According to ML-r2SCAN, HgGa2Se3 (P21/m) has an orientation-averaged linear expansion coefficient α(300 K) of 16.6 ppm/°C.